Estimated by a model fitted to DFT

[ML-HSE06 hybrid DFT] C-type yttrium(III) oxide, chlorine-lanthanum pair (Cl_{O}–La_{Y}): pair binding energy (Cl_{O}[-1] + La_{Y}[-1] -> (Cl_{O}–La_{Y})[-2], positive = bound) = 0.24 eV
[estimated HSE06 hybrid DFT] wurtzite zinc monoxide [#186], niobium substitutional on zinc paired with vanadium at an interstitial site (remark: shallow levels aren't counted): transition level ε(+2/+1) measured from the VBM = 2.19 eV
[ML-HSE06 hybrid DFT] monoclinic zirconium oxide [#14], boron-lanthanum pair (B_{Zr}–La_{Zr}): pair binding energy (B_{Zr}[0] + La_{Zr}[0] -> (B_{Zr}–La_{Zr})[0], positive = bound) = 1.89 eV
[surrogate HSE06 hybrid DFT] 4H-carborundum, magnesium-zinc pair (Mg_{Si}–Zn_{C}) (remark: shallow levels aren't counted): transition level ε(-2/-3) measured down from the CBM = 0.45 eV
[ML-predicted HSE06 hybrid DFT] wurtzite BeO [P63mc], Te on O's site next to Y on Be's site (remark: shallow levels aren't counted): transition level ε(+2/+1) measured from the VBM = 1.59 eV
[surrogate HSE06 hybrid DFT] B1 magnesium monoxide, nitrogen-phosphorus pair (N_{O}–P_{Mg}) (remark: shallow levels aren't counted): transition level ε(0/-2) measured from the VBM = 5.91 eV
[estimated HSE06 hybrid DFT] wurtzite gallium mononitride, molybdenum-yttrium pair (Mo_{Ga}–Y_{Ga}) (remark: shallow levels aren't counted): transition level ε(+3/+2) measured from the VBM = 0.81 eV
[ML-estimated HSE06 hybrid DFT] HfZrO4 [Pc], Cu on Zr's site next to La on Hf's site, an ordered alloy: pair binding energy (Cu_{Zr}[0] + La_{Hf}[0] -> (Cu_{Zr}–La_{Hf})[0], positive = bound) = 1.34 eV
[ML-estimated HSE06 hybrid DFT] Cu₂O (dicopper oxide) [#224], vacancy-nitrogen pair (V_{Cu}–Nᵢ): pair binding energy (neutral defects, positive = bound) = 2.46 eV
[ML-estimated HSE06 hybrid DFT] zinc-blende gallium monoarsenide [#216], sulfur-lithium pair (S_{As}–Liᵢ): pair binding energy (S_{As}[+1] + Liᵢ[+1] + 2 e⁻ -> (S_{As}–Liᵢ)[0], positive = bound) = -0.03 eV
[estimated HSE06 hybrid DFT] tetragonal rutile tin(IV) oxide, carbon-silicon pair (C_{Sn}–Si_{Sn}): pair binding energy (Fermi level at the conduction band minimum, positive = bound) = 0.66 eV
[ML-estimated HSE06 hybrid DFT] theta-aluminium oxide, beryllium-yttrium pair (Be_{Al}–Y_{Al}): pair binding energy (neutral defects, positive = bound) = 0.4 eV
[estimated HSE06 hybrid DFT] 2H-tungsten(IV) selenide, arsenic-zinc pair (As_{Se}–Zn_{W}): pair binding energy (As_{Se}[-1] + Zn_{W}[-2] -> (As_{Se}–Zn_{W})[-3], positive = bound) = -0.87 eV
[surrogate HSE06 hybrid DFT] 2H-MoS2 [P63/mmc], Al on Mo's site next to Mg on Mo's site: pair binding energy (Al_{Mo}[-1] + Mg_{Mo}[-1] -> (Al_{Mo}–Mg_{Mo})[-2], positive = bound) = 0.58 eV
[estimated HSE06 hybrid DFT] β-trisilicon tetranitride, gallium-hafnium pair (Ga_{N}–Hf_{Si}): pair binding energy (neutral defects, positive = bound) = 0.42 eV
[ML-predicted HSE06 hybrid DFT] wurtzite aluminium nitride [#186], oxygen-tellurium pair (O_{N}–Te_{N}): pair binding energy (neutral defects, positive = bound) = 1.87 eV
[surrogate HSE06 hybrid DFT] ZrSiO4 [I41/amd], C on Si's site next to Ta on Si's site: pair binding energy (Fermi level at the valence band maximum, positive = bound) = 0.15 eV
[ML-estimated HSE06 hybrid DFT] cubic BAs [F-43m], F on As's site next to Ga on As's site (remark: shallow levels aren't counted): transition level ε(0/-1) measured down from the CBM = 0.65 eV
[ML-predicted HSE06 hybrid DFT] zinc-blende indium monophosphide, chlorine-copper pair (Cl_{P}–Cuᵢ) (remark: shallow levels aren't counted): transition level ε(+3/+1) measured from the VBM = 0.69 eV
[estimated HSE06 hybrid DFT] GaSb (gallium(III) antimonide) [#216], diffusion of the Ni_{Ga}-V_{Ga} complex, zinc-blende, q = 0: migration barrier = 1.43 eV
[ML-predicted HSE06 hybrid DFT] monoclinic hafnium dioxide [#14], yttrium-vacancy pair (Y_{Hf}–V_{Hf}): pair binding energy (Y_{Hf}[-1] + V_{Hf}[-2] -> (Y_{Hf}–V_{Hf})[-3], positive = bound) = 0.09 eV
[ML-predicted HSE06 hybrid DFT] InGaZnO4 [P2/m], Ge on Ga's site next to La on Ga's site, an ordered alloy (remark: shallow levels aren't counted): transition level ε(+2/+1) measured from the VBM = 0.07 eV
[surrogate HSE06 hybrid DFT] HfSiO4 [I41/amd], P on Si's site next to interstitial Co (remark: shallow levels aren't counted): transition level ε(+3/+2) measured from the VBM = 2.42 eV
[ML-estimated HSE06 hybrid DFT] sphalerite (zinc(II) sulfide), nitrogen-vacancy pair (N_{S}–V_{Zn}): pair binding energy (N_{S}[+1] + V_{Zn}[+1] -> (N_{S}–V_{Zn})[+2], positive = bound) = 1.76 eV
[ML-HSE06 hybrid DFT] Si [Fd-3m], Sn migration by the vacancy mechanism, diamond-cubic, on Si's site, paired with a vacancy of Si, charge +2: migration barrier = 1.77 eV
[ML-estimated HSE06 hybrid DFT] bixbyite indium sesquioxide, arsenic-potassium pair (As_{O}–Kᵢ) (remark: shallow levels aren't counted): transition level ε(+4/+2) measured from the VBM = 1.23 eV
[surrogate HSE06 hybrid DFT] alpha-quartz silicon(IV) oxide [#154], germanium-potassium pair (Ge_{Si}–K_{Si}) (remark: shallow levels aren't counted): transition level ε(+2/+1) measured from the VBM = 0.04 eV
[ML-predicted r2SCAN meta-GGA] GeO₂ (germanium oxide) [#152], antimony interstitial migration, α-quartz, q = +5: migration barrier = 1.53 eV
[ML-HSE06 hybrid DFT] tetragonal strontium titanium oxide, phosphorus-silicon pair (P_{Ti}–Si_{O}): pair binding energy (Fermi level at the conduction band minimum, positive = bound) = 0.81 eV
[ML-estimated HSE06 hybrid DFT] tungstenite (tungsten(IV) sulfide) [#194], indium-scandium pair (In_{W}–Sc_{W}) (remark: shallow levels aren't counted): transition level ε(-1/-2) measured from the VBM = 0.39 eV
[estimated HSE06 hybrid DFT] monoclinic gallia, oxygen self-interstitial paired with vanadium at an interstitial site (remark: shallow levels aren't counted): donor ionization energy (+1/0) = 1.13 eV
[surrogate HSE06 hybrid DFT] zinc-blende SiGe [F-43m], vanadium (V, which isn't a vacancy) on Si's site next to a vacancy of Si, an ordered alloy (remark: shallow levels aren't counted): transition level ε(0/-1) measured down from the CBM = 0.72 eV